Surrogate-model predictions

Crystal; Method; Remark; Work of separation [J m⁻²]
I4/mcm Ta5Si3(101) on Cmcm ZrSi(001); ML-estimated r2SCAN+rVV10; -; 4.43
P4mm PbTiO3(210) on top of Pnnm InS(010); ML-estimated r2SCAN+rVV10; -; 1.12
Im-3m Li(110) on R-3 CaSnO3(0001); ML-estimated r2SCAN+rVV10; this method failed a lab check: work of separation; 1.16
I4/mmm WSi2(101) on top of Fm-3m LaS(100); ML-estimated r2SCAN+rVV10; -; 2.03
Im-3m V(100) on top of R-3m CuRhO2(10-14); ML-estimated r2SCAN+rVV10; this method failed a lab check: work of separation; 5.49
R-3m RbSmO2(0001) on top of P3_121 BiPO4(10-10); ML-estimated r2SCAN+rVV10; -; 0.55
P-3m1 Ta2C(0001) on top of Pbcn W2C(010); ML-estimated r2SCAN+rVV10; -; 5.68
Fm-3m Pt(111) on C2/c Pd5B2(201); ML-estimated r2SCAN+rVV10; -; 3.45
Pm-3m SrTl(110) on top of Fm-3m PtSn2(110); ML-estimated r2SCAN+rVV10; -; 1.47
P63/mcm Y5Si3(0001) on Pnma Ni2Si(101); ML-estimated r2SCAN+rVV10; -; 2.92
Im-3m W(110) on top of I4_1/amd Zr9S2(101); ML-estimated r2SCAN+rVV10; -; 4.17
Cmc2_1 Gd3GaO6(110) on top of Fm-3m SrO(100); ML-estimated r2SCAN+rVV10; -; 1.1